Surrogate-model predictions

formula  functional  work of separation [J m-2]
Cmcm HfSi2(001) on C2/m TaSb2(20-1)  estimated r²SCAN+rVV10  1.84